| crystal | space group | system | method | remark | result |
|---|---|---|---|---|---|
| Sc16GaGe7Sn32 | P-43m | (100) surface | ML-PBEsol | - | work function 4.2 eV |
| Ho3Ir2 | P4/mbm | (301) surface | ML-r2SCAN | - | surface formation energy 1.3 J/m2 |
| largely disordered TiZn/a-ZrO2 | - | - | ML-r2SCAN | a learned potential made the glass; this method failed a lab check | effective metal work function 3.7 eV |
| indium monoselenide (InSe) | R3m, no. 160 | Br(Se) | ML-r2SCAN+rVV10 with HSE06 band edges | further charges may be stable | (0/+1) charge transition level above the VBM 1.2 eV |
| K5Ho3Lu2Te10 | R-3m | - | ML-HSE06 | - | electronic dielectric constant 5.9 |
| SrSb2S4 | R-3m, no. 166 | neutral V(S), S-rich | ML-r2SCAN+rVV10 | - | formation energy 1.8 eV |
| SnPb3Te4 | P4/mmm, no. 123 | (1 1 0) facet, from the bulk band edges | ML-r2SCAN | - | ionization potential (IP) 4.2 eV |
| Zn2Mg5Ca | Immm, no. 71 | - | ML-r2SCAN | - | Drude plasma frequency 5.9 eV |